Calculated results with some random noise added

bulk hexagonal BN, Ca_i(+2) / approximate r2SCAN / diffusion barrier (within the (0 0 1) plane): 0.96 eV